Neural-network predictions for real and hypothetical materials (not calculations)

| formula | space group | method | ionic part of the relative permittivity |
|---|---|---|---|
| LiCuO2 | P213 | ML-r2SCAN+U and HSE06 | 5.2 |